## Nd3UO6Cl3 (P63/m)
ML-DFT (PBEsol) results
elastic shear modulus: 45 GPa

## H₂₂C₂₆N₅O₃F₃ (P4/nmm)
ML-r²SCAN+rVV10 results
hole eff. mass: 8 mₑ

## Mo3Se2O4 (Ia-3)
ML-r²SCAN and r²SCAN+rVV10 results
static dielectric constant κ: 14

## ReSi (P6̄m2)
ML-r2SCAN meta-GGA results
K0: 263 GPa

## ZrSn2Ni4As4 (Pm)
ML-HSE06 hybrid DFT results
estimated electronic band gap: 0.0 eV

## HfZr3N4 (I4/mmm), (100) surface
ML-r2SCAN meta-GGA results
E_ads(H) from r2SCAN: -0.5 eV

## Na₅Tb₄Si₄O₁₆F (I4̄)
ML-r2SCAN meta-GGA results
electron effective mass m*: 0.5 mₑ

## Rh(111) on SnO(001) (litharge structure)
ML-r²SCAN+rVV10 with HSE06 band edges results
n-type Schottky barrier: -0.1 eV

## In₀.₃₁₂₅Al₀.₃₁₂₅Ga₀.₃₇₅As/InAs heterojunction grown on In₀.₅Ga₀.₅Sb(001)
ML-HSE06 with spin–orbit coupling results
remark: this method failed a lab check
valence band offset of the first layer with respect to the second layer: 0.1 eV

## hexagonal GaN(101̄0) with a CaAg(001) overlayer
ML-r²SCAN+rVV10 with HSE06 band edges results
remark: this method failed a lab check
n-type Schottky barrier: 1.2 eV

## Ag₃YCl₆ (C2)
ML-r²SCAN+rVV10 results
estimated electronic band gap: 2.9 eV

## Si₂B₆As(010) surface (Ccce)
ML-r2SCAN meta-GGA results
E_surf: 1.7 J/m2